Within ML-r²SCAN with HSE06 band edges, the AlGaN2(0001)/AuCu interface (remark: this method failed a lab check) is found to have an n-type SBH of 1.70 eV.

the Si(001)/HfNi2Ga interface, with Sb segregated at the interface was studied in ML-r²SCAN with HSE06 band edges (remark: this method failed a lab check), where its n-type SBH equals 0.32 eV.